Estimates, from a fitted model

Columns: ML-estimated band gap [electron volts]; ML-estimated heat of formation [eV/atom]; ML-estimated modulus of elasticity [gigapascals]; ML-estimated thermal conductivity [W/(m K)]; ML-estimated highest phonon frequency [THz]
InSnPS | 0.88 -0.43 58 4.00 9.58
zinc mercury selenide Zn₀.₅₂Hg₀.₄₈Se | 0.82 -0.53 56 1.18 6.67
manganese molybdenum oxide Mn₀.₉₈Mo₀.₀₂O | 3.64 -2.0 144 7.1 9.56
Cd2InAgSe4 | 1.14 -0.58 40.4 1.49 6.36
lithium zinc selenide Li₆ZnSe₄ | 3.47 -1.3 62 3.15 11.8
Te0.04GaSe0.96 | 2.03 -0.8 47.7 10.7 9.18
AgHf₂(AsO₄)₃ | 4.44 -2.2 103 2.74 30.2
Sr1.99Ba0.01B5BrO9 | 6.15 -2.9 92 2.40 47.3
KTi2N3 | 1.45 -1.4 166 8.9 24.0
CdPO₃ | 4.66 -2.1 80 3.04 32.6
calcium scandium copper sulfide CaScCuS₃ | 2.18 -1.8 96 2.01 10.3
barium cerium copper telluride BaCeCuTe₃ | 1.27 -1.4 46.7 0.90 5.05
K₃La₀.₉₉Sm₀.₀₁P₂O₈ | 7.60 -2.9 73 1.67 32.3
Zn₁.₀₀₇Sb₀.₀₄₉Te₀.₁₇₀₁S₀.₇₇₄₉ (space group F4̄3m, no. 216) | 2.49 -0.9 80 4.56 9.60
cadmium mercury zinc telluride Cd₂.₈₅Hg₀.₁₅ZnTe₄ | 1.46 -0.50 43.3 1.73 5.25
Sr₈CdTe₄O₉ | 2.16 -2.4 76 1.06 16.1